Q: What does ML-r²SCANh give for HfTa2Zn2Se6O3 (P21)?
A: The electronic dielectric constant is 6.57.

Q: What does ML-r²SCAN+rVV10 give for AgAlTe2 (P-4m2)?
A: The hole eff. mass is 0.52 m_e.

Q: What does ML-r²SCAN+U give for ordered Cs0.25Rb0.75U2O6 (I4/mmm)?
A: The bulk modulus B is 127 GPa.

Q: What does an ML model of a dielectric-dependent hybrid+SOC give for the β-Al0.75Ga1.25O3/β-Al1.25Ga0.75O3 heterojunction grown on β-Ga2O3(001) (remark: this method failed a lab check)?
A: The Ec(β-Al1.25Ga0.75O3) - Ec(β-Al0.75Ga1.25O3) is 0.46 eV.

Q: What does ML-r²SCAN+rVV10 give for YMg(100) (Pm-3m) on top of LaCd(100) (Pm-3m) (remark: this method failed a lab check)?
A: The work of separation (WoS) is 2.04 J/m^2.

Q: What does ML-r²SCAN+rVV10 give for ML ZrNCl/Cu(111)?
A: The Wad (unrelaxed) is 0.37 J/m^2.

Q: What does ML-r²SCAN+U give for Y4O3Cl4 (Pmm2)?
A: The hole eff. mass is 1.45 m_e.

Task: estimate the ML-r2SCAN result for NdMnPO (P4/nmm) (remark: 4f levels left out).
Answer: estimated Eg 0.92 eV

Q: What does ML-r2SCAN give for a neutral vacancy on the silver sublattice (V_Ag) in SrAg2Pd3Pb8 (C2/m) (μ_Ag at the Ag-rich limit)?
A: The defect formation enthalpy ΔHf is 0.29 eV.

Q: What does ML-RPBE give for the (10-11) surface of TaAsS2 (P-3m1)?
A: The RPBE ΔE_ads(*H) is 0.04 eV.

Q: What does ML-G0W0 with spin-orbit coupling give for Hg3SrO4 (Pmn21)?
A: The estimated Eg is 1.14 eV.

Task: estimate the ML model of the study of a defect (r²SCAN+rVV10, against HSE06's band edges) result for hydrogen in an interstitial position (H_i) in AgZnGaTe3 (Cm) (remark: further charges may be stable).
Answer: energy of formation of the defect with the Fermi energy at the gap centre, in the growth limit that favours it 1.75 eV